Learned estimates of DFT results (not simulated directly):

When rhombohedral Cr$_2$Te$_3$(01$\bar{1}$5) in R$\bar{3}$, #148 is calculated with ML-r2SCAN, the surface energy γ is 0.52 J m-2.
We ran ML-r2SCAN on orthorhombic Hf$_4$AgIn(100) in Cmmm, #65 and found that its surface energy γ is 1.78 J m-2.
When the (11-20) surface of Y2CuSi in R3m is calculated with ML-r2SCAN+rVV10, the surface energy γ is 1.36 J m-2.
We ran ML-r2SCAN+rVV10 on rhombohedral TmRhZrRuTe$_2$(01$\bar{1}$8) in R3m, #160 and found that its surface energy γ is 1.54 J m-2.
When tetragonal Nd$_5$AgSe$_8$(211) in I$\bar{4}$, #82 is calculated with ML-r2SCAN+rVV10, the surface energy γ is 0.81 J m-2.
When tetragonal Sm$_2$CdO$_2$Se$_2$(100) in P4$_2$/nmc, #137 is calculated with ML-r2SCAN, the surface energy γ is 0.86 J m-2.
When the (01-1) surface of (ClO)(VF6) in P-1 is calculated with ML-r2SCAN+rVV10, the surface energy γ is 0.17 J m-2.
We ran ML-r2SCAN on a (012)-oriented Li6MgFeNi2Ir10 surface in P-1, #2 and found that its surface energy γ is 1.92 J m-2.
When the (100) surface of Sn3SiZrO7 in I4mm is calculated with ML-r2SCAN, the surface energy γ is 0.50 J m-2.
We ran ML-r2SCAN+rVV10 on tetragonal YBi$_2$WO$_8$(211) in I4/mmm, #139 and found that its surface energy γ is 0.70 J m-2.
When the (0001) surface of MgCuSi2O6 in R3 is calculated with ML-r2SCAN, the surface energy γ is 0.96 J m-2.
We ran ML-r2SCAN on hexagonal YMgIn(11$\bar{2}$1) in P$\bar{6}$2m, #189 and found that its surface energy γ is 1.09 J m-2.
We ran ML-r2SCAN on trigonal K$_2$BaO$_2$(0001) in P$\bar{3}$m1, #164 and found that its surface energy γ is 0.21 J m-2.
When orthorhombic Sc$_2$Ge(010) in Cmcm, #63 is calculated with ML-r2SCAN, the surface energy γ is 1.09 J m-2.
When hexagonal CaCdSn(10$\bar{1}$1) in P6$_3$mc, #186 is calculated with ML-r2SCAN+rVV10, the surface energy γ is 0.98 J m-2.
We ran ML-r2SCAN+rVV10 on rhombohedral ZnHfO$_3$(11$\bar{2}$0) in R3c, #161 and found that its surface energy γ is 1.82 J m-2.
When tetragonal La$_3$Ti$_2$N$_6$(301) in I4/mmm, #139 is calculated with ML-PBEsol, the surface energy γ is 1.25 J m-2.
When hexagonal ZrSc$_4$GeBiCO$_4$(20$\bar{2}$1) in P6$_3$/mmc, #194 is calculated with ML-LDA, the surface energy γ is 1.28 J m-2.
We ran ML-LDA on cubic ErMgPb$_2$(100) in Fm$\bar{3}$m, #225 and found that its surface energy γ is 0.76 J m-2.
When monoclinic In$_2$AlN$_3$(010) in Cm, #8 is calculated with ML-r2SCAN, the surface energy γ is 1.75 J m-2.
When orthorhombic ScCu$_4$Sn$_3$Ir(101) in Fddd, #70 is calculated with ML-r2SCAN, the surface energy γ is 1.04 J m-2.
We ran ML-r2SCAN+rVV10 on monoclinic C$_2$N$_3$S$_3$(010) in P2$_1$/c, #14 and found that its surface energy γ is 0.17 J m-2.
We ran ML-r2SCAN on orthorhombic ScNiB$_4$(041) in Pbam, #55 and found that its surface energy γ is 2.07 J m-2.
When ErAlO$_3$ perovskite(121) is calculated with ML-r2SCAN+rVV10, the surface energy γ is 2.01 J m-2.
We ran ML-r2SCAN+rVV10 on a (210) slab of cubic (LiF$_3$)(NF$_3$) in P2$_1$3, #198 and found that its surface energy γ is 0.13 J m-2.
We ran ML-r2SCAN+D4 on monoclinic RbGa$_2$TeI$_3$F(110) in P2, #3 and found that its surface energy γ is 0.15 J m-2.
When monoclinic Sc$_5$Pd$_2$(11$\bar{3}$) in C2/c, #15 is calculated with ML-r2SCAN, the surface energy γ is 1.40 J m-2.
We ran ML-PBEsol on orthorhombic SrP$_2$(010) in Pna2$_1$, #33 and found that its surface energy γ is 0.58 J m-2.
We ran ML-r2SCAN on monoclinic Ca$_2$YNbO$_6$(20$\bar{3}$) in P2$_1$/c, #14 and found that its surface energy γ is 1.22 J m-2.
We ran ML-r2SCAN on orthorhombic NbFeCu(101) in Pnma, #62 and found that its surface energy γ is 2.31 J m-2.
When a (001) slab of orthorhombic PbCrO(BO$_3$) in Pnma, #62 is calculated with ML-r2SCAN+U, the surface energy γ is 0.70 J m-2.
When tetragonal SrSe$_3$(001) in P$\bar{4}$2$_1$m, #113 is calculated with ML-r2SCAN+rVV10, the surface energy γ is 0.52 J m-2.